Estimated by a model fitted to DFT

{"compound": "tetragonal MgTa2O6(100) on top of rhombohedral AgInO2(01-12)", "method": "surrogate r2SCAN+rVV10", "work of separation [J/m²]": 0.76}
{"compound": "Fm-3m HfC(100) on I4/m Ga2Te5(101)", "method": "surrogate r2SCAN+rVV10", "remark": "this method failed a lab check: work of separation", "work of separation [J/m²]": 0.86}
{"compound": "tetragonal CuAl2(110) on top of hexagonal MnSb(10-10)", "method": "surrogate r2SCAN+rVV10", "work of separation [J/m²]": 1.52}
{"compound": "P63/mcm Ta5N6(0001) on P63mc MgTe(10-10)", "method": "surrogate r2SCAN+rVV10", "remark": "this method failed a lab check: work of separation", "work of separation [J/m²]": 1.37}
{"compound": "hexagonal AlB2(0001) on top of cubic LaZn(100)", "method": "surrogate r2SCAN+rVV10", "work of separation [J/m²]": 3.32}
{"compound": "cubic Ni(110) on top of cubic ZrN(100)", "method": "surrogate r2SCAN+rVV10", "work of separation [J/m²]": 2.87}
{"compound": "I4/mmm Ca4As2O(101) on Fm-3m K2O(111)", "method": "surrogate r2SCAN+rVV10", "work of separation [J/m²]": 0.95}
{"compound": "Fd-3m PrPt2(100) on Pnma GeSe(001)", "method": "surrogate r2SCAN+rVV10", "remark": "this method failed a lab check: work of separation", "work of separation [J/m²]": 1.95}
{"compound": "cubic LuRh2(111) on top of rhombohedral Ga2O3(10-11)", "method": "surrogate r2SCAN+rVV10", "remark": "this method failed a lab check: work of separation", "work of separation [J/m²]": 3.86}
{"compound": "rhombohedral Pt2Te3(0001) on top of rhombohedral CsICl2(01-12)", "method": "surrogate r2SCAN+rVV10", "remark": "this method failed a lab check: work of separation", "work of separation [J/m²]": 0.17}
{"compound": "tetragonal Zr3Te(110) on top of tetragonal LaOF(100)", "method": "surrogate r2SCAN+rVV10", "remark": "this method failed a lab check: work of separation", "work of separation [J/m²]": 1.59}
{"compound": "tetragonal ThCl4(100) on top of orthorhombic K2SO4(001)", "method": "surrogate r2SCAN+rVV10", "work of separation [J/m²]": 0.18}
{"compound": "hexagonal NbSe2(0001) on top of tetragonal Cu2HgSiTe4(001)", "method": "surrogate r2SCAN+rVV10", "remark": "this method failed a lab check: work of separation", "work of separation [J/m²]": 0.44}
{"compound": "Fd-3m LuIr2(111) on P-3m1 MgBr2(0001)", "method": "surrogate r2SCAN+rVV10", "remark": "this method failed a lab check: work of separation", "work of separation [J/m²]": 0.6}
{"compound": "rhombohedral Ni3Se2(01-12) on top of cubic Ir3Ge7(110)", "method": "surrogate r2SCAN+rVV10", "work of separation [J/m²]": 1.91}
{"compound": "Pm-3m TmMg(100) on P63/mmc V2AlC(10-10)", "method": "surrogate r2SCAN+rVV10", "work of separation [J/m²]": 2.46}
{"compound": "Imm2 Cu2SnTe3(010) on Fm-3m GeTe(111)", "method": "surrogate r2SCAN+rVV10", "remark": "this method failed a lab check: work of separation", "work of separation [J/m²]": 0.37}
{"compound": "tetragonal Zr2Ni(110) on top of cubic Al(100)", "method": "surrogate r2SCAN+rVV10", "work of separation [J/m²]": 3.3}
{"compound": "P4/mmm CoPt(001) on Pm-3m HfIr3(111)", "method": "surrogate r2SCAN+rVV10", "work of separation [J/m²]": 4.75}
{"compound": "hexagonal Cd(10-11) on top of tetragonal Ga2AsP(100) [zincblende (110)]", "method": "surrogate r2SCAN+rVV10", "remark": "this method failed a lab check: work of separation", "work of separation [J/m²]": 0.95}
{"compound": "cubic HoHg(110) on top of orthorhombic CaAg(111)", "method": "surrogate r2SCAN+rVV10", "work of separation [J/m²]": 1.66}
{"compound": "cubic MgPd(111) on top of rhombohedral RbHoS2(0001)", "method": "surrogate r2SCAN+rVV10", "remark": "this method failed a lab check: work of separation", "work of separation [J/m²]": 0.43}
{"compound": "P63/mmc Zr3Al3C5(0001) on Pm-3m BaSnO3(100)", "method": "surrogate r2SCAN+rVV10", "remark": "this method failed a lab check: work of separation", "work of separation [J/m²]": 3.22}
{"compound": "orthorhombic TaB(010) on top of cubic Pt(111)", "method": "surrogate r2SCAN+rVV10", "work of separation [J/m²]": 5.98}